Machine-learning estimates, not calculations

ML-HSE06 predicts that yttrium replacing silicon complexed with a vanadium interstitial in α-quartz O2Si [P3221] (remark: shallow levels aren't counted) has a (+1/0) defect level above the top of the valence band of 4.46 eV.
ML-estimated HSE06 gives La on Zr's site next to Mn on Hf's site in HfZrO4 [Pc] (an ordered alloy) (remark: shallow levels aren't counted) a (+1/0) defect level above the top of the valence band of 0.85 eV.
ML-HSE06 predicts that interstitial K next to interstitial O in α-Al2O3 [R-3c] (remark: shallow levels aren't counted) has a (+2/+1) defect level above the top of the valence band of 0.77 eV.
ML-HSE06 gives rhenium replacing hafnium complexed with a vanadium interstitial in monoclinic HfO2 [P21/c] (remark: shallow levels aren't counted) a (+4/+3) defect level above the top of the valence band of 2.2 eV.
ML-estimated HSE06 predicts that the F_O–Li_i pair in monoclinic O2Zr (remark: shallow levels aren't counted) has a (+2/+1) defect level above the top of the valence band of 4.8 eV.